ML estimates (not calculations).

the a-SiO₂/a-HfO₂ interface with SmO_x interlayer (Sm dose 3.6×10¹⁴ cm⁻²) was studied in ML-DFT (r2SCAN) (remark: a learned potential made the glass; this method failed a lab check; the HfO2 is largely crystalline), where its gate threshold voltage shift equals -0.492 V.
Within ML-DFT (r2SCAN), an amorphous SiO₂/HfO₂ stack with an oxide layer whose cations are 75% uranium and 25% scandium (remark: a learned potential made the glass; this method failed a lab check; the HfO2 is largely crystalline) is found to have a gate threshold voltage shift of -0.176 V.
Within ML-DFT (r2SCAN), an amorphous SiO₂/HfO₂ stack with an oxide layer whose cations are 50% boron and 50% indium (remark: a learned potential made the glass; this method failed a lab check; the HfO2 is largely crystalline) is found to have a gate threshold voltage shift of -0.122 V.
amorphous SiO2/HfO2 with an oxide layer of 75% In and 25% Gd was studied in ML-DFT (r2SCAN) (remark: a learned potential made the glass; this method failed a lab check; the HfO2 is largely crystalline), where its gate threshold voltage shift equals -0.222 V.
an amorphous SiO₂/HfO₂ stack with an oxide layer whose cations are 75% terbium and 25% tantalum was studied in ML-DFT (r2SCAN) (remark: a learned potential made the glass; this method failed a lab check; the HfO2 is largely crystalline), where its gate threshold voltage shift equals -0.288 V.
Within ML-DFT (r2SCAN), an amorphous SiO₂/HfO₂ stack with an oxide layer whose cations are 75% ruthenium and 25% lead (remark: a learned potential made the glass; this method failed a lab check; the HfO2 is largely crystalline) is found to have a gate threshold voltage shift of -0.454 V.
Within ML-DFT (r2SCAN), an amorphous SiO₂/HfO₂ stack with an oxide layer whose cations are 50% dysprosium and 50% tin (remark: a learned potential made the glass; this method failed a lab check; the HfO2 is largely crystalline) is found to have a gate threshold voltage shift of -0.201 V.
an amorphous SiO₂/HfO₂ stack with an oxide layer whose cations are 75% gallium and 25% uranium was studied in ML-DFT (r2SCAN) (remark: a learned potential made the glass; this method failed a lab check; the HfO2 is largely crystalline), where its gate threshold voltage shift equals 0.070 V.
an amorphous SiO₂/HfO₂ stack with an oxide layer whose cations are 50% gadolinium and 50% promethium was studied in ML-DFT (r2SCAN) (remark: a learned potential made the glass; this method failed a lab check; the HfO2 is largely crystalline), where its gate threshold voltage shift equals -0.508 V.
an amorphous SiO₂/HfO₂ stack with an oxide layer whose cations are 75% tungsten and 25% cerium was studied in ML-DFT (r2SCAN) (remark: a learned potential made the glass; this method failed a lab check; the HfO2 is largely crystalline), where its gate threshold voltage shift equals -0.393 V.
amorphous SiO2/HfO2 with an oxide layer of 50% C and 50% Y was studied in ML-DFT (r2SCAN) (remark: a learned potential made the glass; this method failed a lab check; the HfO2 is largely crystalline), where its gate threshold voltage shift equals -0.421 V.
an amorphous SiO₂/HfO₂ stack with an oxide layer whose cations are 50% scandium and 50% titanium was studied in ML-DFT (r2SCAN) (remark: a learned potential made the glass; this method failed a lab check; the HfO2 is largely crystalline), where its gate threshold voltage shift equals -0.070 V.
Within ML-DFT (r2SCAN), amorphous SiO2/HfO2 with an oxide layer of 50% Ba and 50% V (remark: a learned potential made the glass; this method failed a lab check; the HfO2 is largely crystalline) is found to have a gate threshold voltage shift of -0.775 V.
Within ML-DFT (r2SCAN), an amorphous SiO₂/HfO₂ stack with an oxide layer whose cations are 75% boron and 25% germanium (remark: a learned potential made the glass; this method failed a lab check; the HfO2 is largely crystalline) is found to have a gate threshold voltage shift of -0.151 V.
Within ML-DFT (r2SCAN), a-SiO₂/(Be,Sm)Ox/a-HfO₂ (interlayer with Be:Sm = 50:50 and 10.9×10¹⁴ cations cm⁻²) (remark: a learned potential made the glass; this method failed a lab check; the HfO2 is largely crystalline) is found to have a gate threshold voltage shift of -0.268 V.
Within ML-DFT (r2SCAN), an amorphous SiO₂/HfO₂ stack with an oxide layer whose cations are 50% indium and 50% thallium (remark: a learned potential made the glass; this method failed a lab check; the HfO2 is largely crystalline) is found to have a gate threshold voltage shift of -0.779 V.
Within ML-DFT (r2SCAN), an amorphous SiO₂/HfO₂ stack with an oxide layer whose cations are 75% lithium and 25% boron (remark: a learned potential made the glass; this method failed a lab check; the HfO2 is largely crystalline) is found to have a gate threshold voltage shift of -0.806 V.
Within ML-DFT (r2SCAN), an amorphous SiO₂/HfO₂ stack with an oxide layer whose cations are 75% dysprosium and 25% europium (remark: a learned potential made the glass; this method failed a lab check; the HfO2 is largely crystalline) is found to have a gate threshold voltage shift of -0.406 V.
a-SiO₂/(Pb,La)Ox/a-HfO₂ (interlayer with Pb:La = 50:50 and 3.6×10¹⁴ cations cm⁻²) was studied in ML-DFT (r2SCAN) (remark: a learned potential made the glass; this method failed a lab check; the HfO2 is largely crystalline), where its gate threshold voltage shift equals -0.804 V.
an amorphous SiO₂/HfO₂ stack with an oxide layer whose cations are 50% bismuth and 50% titanium was studied in ML-DFT (r2SCAN) (remark: a learned potential made the glass; this method failed a lab check; the HfO2 is largely crystalline), where its gate threshold voltage shift equals -0.402 V.
Within ML-DFT (r2SCAN), an amorphous SiO₂/HfO₂ stack with an oxide layer whose cations are 50% europium and 50% neodymium (remark: a learned potential made the glass; this method failed a lab check; the HfO2 is largely crystalline) is found to have a gate threshold voltage shift of -0.509 V.
Within ML-DFT (r2SCAN), an amorphous SiO₂/HfO₂ stack with an oxide layer whose cations are 75% calcium and 25% bismuth (remark: a learned potential made the glass; this method failed a lab check; the HfO2 is largely crystalline) is found to have a gate threshold voltage shift of -0.916 V.
Within ML-DFT (r2SCAN), an amorphous SiO₂/HfO₂ stack with an oxide layer whose cations are 75% titanium and 25% rubidium (remark: a learned potential made the glass; this method failed a lab check; the HfO2 is largely crystalline) is found to have a gate threshold voltage shift of -0.692 V.
an amorphous SiO₂/HfO₂ stack with an oxide layer whose cations are 75% thorium and 25% titanium was studied in ML-DFT (r2SCAN) (remark: a learned potential made the glass; this method failed a lab check; the HfO2 is largely crystalline), where its gate threshold voltage shift equals -0.299 V.
Within ML-DFT (r2SCAN), an amorphous SiO₂/HfO₂ stack with an oxide layer whose cations are 50% dysprosium and 50% titanium (remark: a learned potential made the glass; this method failed a lab check; the HfO2 is largely crystalline) is found to have a gate threshold voltage shift of -0.193 V.
amorphous SiO2/HfO2 with an oxide layer of 75% Pm and 25% Y was studied in ML-DFT (r2SCAN) (remark: a learned potential made the glass; this method failed a lab check; the HfO2 is largely crystalline), where its gate threshold voltage shift equals -0.521 V.
Within ML-DFT (r2SCAN), the a-SiO₂/a-HfO₂ interface with AgO_x interlayer (Ag dose 10.9×10¹⁴ cm⁻²) (remark: a learned potential made the glass; this method failed a lab check; the HfO2 is largely crystalline) is found to have a gate threshold voltage shift of -0.945 V.
Within ML-DFT (r2SCAN), amorphous SiO₂/HfO₂ with a dipole layer of Ag oxide (remark: a learned potential made the glass; this method failed a lab check; the HfO2 is largely crystalline) is found to have a gate threshold voltage shift of -0.945 V.
an amorphous SiO₂/HfO₂ stack with an oxide layer whose cations are 75% yttrium and 25% sodium was studied in ML-DFT (r2SCAN) (remark: a learned potential made the glass; this method failed a lab check; the HfO2 is largely crystalline), where its gate threshold voltage shift equals -0.820 V.
an amorphous SiO₂/HfO₂ stack with an oxide layer whose cations are 50% lanthanum and 50% phosphorus was studied in ML-DFT (r2SCAN) (remark: a learned potential made the glass; this method failed a lab check; the HfO2 is largely crystalline), where its gate threshold voltage shift equals -0.490 V.
an amorphous SiO₂/HfO₂ stack with an oxide layer whose cations are 75% germanium and 25% tungsten was studied in ML-DFT (r2SCAN) (remark: a learned potential made the glass; this method failed a lab check; the HfO2 is largely crystalline), where its gate threshold voltage shift equals -0.161 V.
Within ML-DFT (r2SCAN), an amorphous SiO₂/HfO₂ stack with an oxide layer whose cations are 75% gadolinium and 25% lithium (remark: a learned potential made the glass; this method failed a lab check; the HfO2 is largely crystalline) is found to have a gate threshold voltage shift of -0.616 V.